Estimated by a model fitted to DFT

Fd-3m Ge(110) on P42/mnm MnF2(100) / ML-predicted r2SCAN+rVV10 / work of separation 0.74 J/m²
film of YSe(100) [Fm-3m] on LaSb(100) [Fm-3m] / ML-predicted r2SCAN+rVV10 / work of separation 0.77 J/m²
film of Tm(0001) [P63/mmc] on Cr2AlC(0001) [P63/mmc] / ML-predicted r2SCAN+rVV10 / work of separation 3.85 J/m²
Fm-3m ZrB12(111) on F-43m AgI(111)B / ML-predicted r2SCAN+rVV10 (remark: this method failed a lab check: work of separation) / work of separation 0.9 J/m²